# Output of a DFT surrogate for materials that may not exist (not calculations)

With ML-HSE, we obtain for Th2TeSeO2 (space group No. 148) an electronic part of the polarisability (αel) of 21 Å³ per formula unit.

Calculations on Cr_Mg in Mg4Te3O (space group No. 31) (in the growth limit that most favours this defect) with ML-r²SCAN+rVV10 with HSE06 band edges (remark: further charges may be stable) yield a charge-state +2 formation energy (EF at the VB maximum) of 0.1 eV.

With ML-r²SCAN+rVV10, we obtain for Ga2Ca2Te5 (space group No. 164) (absolute temperature 300 K) a median mean free path of heat carriers of 32 nm.

Calculations on GaGeSbO6 (space group No. 102) with ML-r²SCAN yield an electron effective mass including polaronic renormalisation of 0.31 m_e.

With ML-r²SCAN+rVV10, we obtain for Mn2TiB3 (space group No. 166) a ρ of 5.8 g/cm3.

Calculations on ZrNaSe2 (space group No. 166) with ML-r²SCAN yield an imaginary permittivity ε″ at 633 nm of 0.

With ML-r²SCAN+rVV10, we obtain for SnCs2Cl6 (space group No. 225) a cell volume per atom of 30 Å^3/atom.

With ML-r²SCAN, we obtain for Zn5Na2As4 (space group No. 63) a mh* (∥ c) of 0.6 m_e.

With ML-r²SCAN, we obtain for BiSrO2Br (space group No. 63) (absolute temperature 300 K) a cutoff frequency for 50% of the phonon heat transport of 52 cm-1.

With ML-r²SCAN with HSE06 band edges, we obtain for LaRh2 deposited on GaSb (110) (remark: this method failed a lab check) an EF − Ev at the interface of 0.2 eV.

Calculations on V5Si2Te2 (space group Cmce) with ML-r²SCAN yield a bulk resistivity × electron mean free path of 56 ×10⁻¹⁶ Ω m².

Calculations on Mo3Al7O20 (space group No. 13) with ML-r²SCAN+U yield a ρ of 4.2 g/cm3.